Machine-learning estimates, not calculations

a film of bct In(101) on tetragonal Ta5Ge3(101) was studied in ML-r2SCAN+rVV10, where its work of separation per unit area equals 2.37 J/m².

Within ML-r2SCAN+rVV10, P4132 Mo3Al2C(100) on Fm-3m RbCl(100) (remark: this method failed a lab check: work of separation) is found to have a work of separation per unit area of 0.66 J/m².

Within ML-r2SCAN+rVV10, a film of tetragonal ZrS(001) on cubic TaIr3(100) is found to have a work of separation per unit area of 2.39 J/m².

P-3m1 La2O3(0001) on Immm Sr2PdO3(001) was studied in ML-r2SCAN+rVV10, where its work of separation per unit area equals 1.24 J/m².

a film of B2 NdHg(111) on hexagonal Mo2GaC(0001) was studied in ML-r2SCAN+rVV10, where its work of separation per unit area equals 3.38 J/m².

Within ML-r2SCAN+rVV10, Ni(001) bonded to tugarinovite-type WO2(111) (remark: this method has passed no lab check, and failed one on pairs that react) is found to have an interface separation energy of 2.42 J/m².

Within ML-r2SCAN+rVV10, a film of hexagonal MnSb(10-11) on face-centered cubic Pt(110) is found to have a work of separation per unit area of 3.74 J/m².

Within ML-r2SCAN+rVV10, a film of cubic HfW2(110) on cubic HfB12(100) is found to have a work of separation per unit area of 5.82 J/m².

Pd(001) on TaB(101) (CrB structure) was studied in ML-r2SCAN+rVV10 (remark: this method has passed no lab check, and failed one on pairs that react), where its interface separation energy equals 4.22 J/m².

Within ML-r2SCAN+rVV10, a film of B1 NdS(100) on hexagonal MoP(0001) is found to have a work of separation per unit area of 2.57 J/m².

a film of 3C-Ag(110) on rhombohedral PdCoO2(01-12) was studied in ML-r2SCAN+rVV10, where its work of separation per unit area equals 1.56 J/m².

Within ML-r2SCAN+rVV10, a film of cubic RuAl(100) on K2NiF4-type Ba2ZrS4(001) (remark: this method failed a lab check: work of separation) is found to have a work of separation per unit area of 1.86 J/m².